# ML estimates for materials that may not exist (not calculations)

With ML-r²SCAN+SOC, we obtain for tetragonal K3(TeO4)F [#140] a coefficient α of the linear-in-k spin splitting in the conduction band of 0.0000 eV Å.

With ML-r²SCAN+rVV10, we obtain for orthorhombic Y3Bi5O8I8 [#35] a hole density-of-states effective mass of 2.22 m₀.